In place of calculations or measurements, all entries below give a machine-learned model's estimate of what the named method would yield. Some random noise has been added.

The ML-r2SCAN minimum segregation energy (interface minus semiconductor interior, at the most favourable site) for one Be atom in place of a host Si atom at the buried interface of amorphous La0.8Si0.2O1.6-covered Si(001) (remark: an idealized interface; a learned potential made the glass) is -1.21 eV.
The ML-HSE06 number for the interstitial binding energy (relative to the existing neutral cluster and a distant neutral interstitial, positive if bound) of an extra H atom between lattice sites held at the dopant-decorated vacancy Si2V in Ge (Fd-3m) is 2.4 eV.
Property: separation energy per unit area (after relaxation, impurity kept on the side that minimizes the energy); system: the Fe(110)/Pd-ended delafossite-type PdCoO2(0001) stack with 0.75 ML of Mn between the layers (remark: not checked against measurements); ML-r2SCAN value: 4.60 J/m2.
System: HfO2(101) (tetragonal zirconia structure) coated with Cr(110), with S at an areal density of 7.1 nm^-2 at the boundary (remark: not checked against measurements); functional: ML-r2SCAN; work of separation (relaxed, with the impurity staying on whichever surface gives the lower energy): 0.17 J/m².
We report the ML-r2SCAN segregation energy (negative when the best interface site is more stable than a site inside the semiconductor) for substitutional P located at the Si(111)/NbAu2 boundary (remark: an idealized interface) as -0.7 eV.
ML-HSE06 | Cr at an interstitial site held at a vacancy decorated with two P on adjacent substitutional sites in germanium | trap binding energy (last interstitial only, all species neutral, positive if trapped) | about 3.43 eV
Entry for the 1NN complex of Be at a site normally held by Ge with an interstitial Al atom in rutile GeO2: ML-HSE06 binding energy (cost of moving the two defects far apart, all species neutral) = 6.9 eV.
In ML-HSE06, the neutral-interstitial binding energy associated with the defect in Ge made by adding interstitial B to a vacancy with two P on neighbouring lattice sites is about 4.79 eV.
We consider ScB2(10-11) (aluminium diboride structure) covered first with N at a coverage of 0.83 ML and then with Mo(110) (remark: this method has passed no lab check, and failed one on pairs that react), for which the ML-r2SCAN+rVV10 film-substrate work of separation (including relaxation, with the impurity remaining on the surface where it is more stable) is 3.85 J/m².
Using ML-HSE06, we find that the association energy (energy released on pairing, with all species neutral) for the 1NN complex of the Si monovacancy with Ba on the Ge sublattice in SiGe, ordered as zinc blende (the real alloy is random) is about 3.2 eV.
